Estimates from a network trained on simulations for possibly hypothetical materials:

With ML-r2SCAN+rVV10, we obtain for orthorhombic Ca3SnTe4 in Pmm2 (remark: without LO-TO splitting) a highest Γ-point phonon frequency of 185 1/cm.

Calculations on amorphous Ba25Ge8Te37Se30 with ML-r2SCAN with HSE06's shift (remark: a learned potential made the glass; this method failed a lab check) yield a predicted E_g (Tauc) of 1.34 eV.

With ML-r2SCAN with hybrid band edges, we obtain for the a-Al0.9Si0.1O1.55/Si insulator-semiconductor interface (remark: a learned potential made the glass; this method failed a lab check) a band offset CBM(insulator) − CBM(semiconductor) of 1.62 eV.

With ML-r2SCAN, we obtain for tetragonal Hf3Mn2Ni in P4/mmm a shear modulus μ of 76 GPa.

With ML-r2SCAN, we obtain for the bismuth–titanium anti-site defect pair in hexagonal Ti4C2BiAs in P-6m2 (charge: 0) a ΔE for site exchange of a nearby atom pair of 4.57 eV.

Calculations on tetragonal Os2Al2Si in I4mm with ML-r2SCAN yield a low-frequency dielectric constant of 32.0.

Calculations on Pb(111) on LiF(110) (rock salt structure) with ML-r2SCAN+rVV10 with HSE06 band edges yield an n-SBH of 5.95 eV.

Calculations on the (310) surface plane of tetragonal Y5BS4 in I4/m with ML-r2SCAN yield a surface energy γ of 0.79 J/m2.

Calculations on the (001) surface plane of monoclinic Sr3CoPtO6 in C2/c (from the bulk band edges) with ML-HSE06 yield an ionization energy of 4.90 eV.

Calculations on amorphous Se66Y18Mg16 oxide with an ML model of a learned potential yield a mass density of 3.82 g cm⁻³.

Calculations on the β-(AlxGa1−x)2O3 (x = 0.25)/β-AlInxGa1−xO3 (x = 0.5) heterojunction, coherently strained to (−201)-oriented β-Ga2O3 with an ML model of a dielectric-dependent hybrid + spin-orbit coupling (remark: this method failed a lab check) yield a band offset CBM(second layer) − CBM(first layer) of -0.04 eV.

Calculations on triclinic Cu3ZrO5 in P-1 with ML-r2SCAN+U+rVV10 yield a shear modulus μ of 51 GPa.